Estimated by a model fitted to DFT

We ran estimated HSE06 on Al on Si's site next to Cl on C's site in 3C-SiC (F-43m) (remark: shallow levels aren't counted) and found that its (+1/0) level measured from the valence band maximum is 2.07 eV.

We ran ML-predicted HSE06 on a complex of La on the Hf site and a V_Hf vacancy in monoclinic HfO2 (remark: shallow levels aren't counted) and found that its -1/-3 charge-state transition energy above the VBM is 2.14 eV.